# Values estimated by a neural network for known or invented materials

We ran ML-r²SCAN+D3 on amorphous Ge26Sb5Te69 (remark: a learned potential made the glass) and found that its formation energy is 0.06 eV/atom.
We ran ML-DFT-r2SCAN on NaSmTiS₄ (P4/nmm) and found that its electronic permittivity is 6.61.
We ran ML-r²SCAN+rVV10 with HSE06 band edges on Ia-3 holmium oxide (110)/Fddd scandium(III) sulfide (001) (remark: 4f levels left out) and found that its valence offset (film less substrate) is -1.85 eV.
When YCoHfN₃ (Pnma) is calculated with ML-DFT-r2SCAN, the energy of formation is -1.36 eV/atom.